# Neural-network predictions (not simulated directly)

Ca2InBi2 [Cmc21]
functional: ML-r2SCAN+rVV10
absorptive part of the interband relative permittivity at 1.5 eV: 11.5

In5 Lu4 Sc1 [P4/mmm]
functional: ML-r2SCAN
absorptive part of the interband relative permittivity at 1.5 eV: 27.5

Ni1 Rh2 V1 [P4/mmm]
functional: ML-r2SCAN
absorptive part of the interband relative permittivity at 1.5 eV: 65

Pt9 Sc1 Zn2 [P4/mmm]
functional: ML-r2SCAN
absorptive part of the interband relative permittivity at 1.5 eV: 25.0